Estimates from a network trained on simulations for materials that may not exist:

We ran ML-r²SCAN on Ga2Ge2O7 in C2/c and found that its predicted energy gap is 3.54 eV.